# Predictions of a model fitted to DFT for real and hypothetical materials

## Cs2Sb4O11 [C2/m], (001) surface
ML-RPBE results
adsorption energy of atomic hydrogen at the GGA-RPBE level: -1.06 eV